Machine-learning estimates, not calculations

crystal & case & functional & binding energy in the neutral charge state [eV] \\
\hline
wurtzite AlN & Fe_Al-V_N complex & estimated HSE06 & 2.61 \\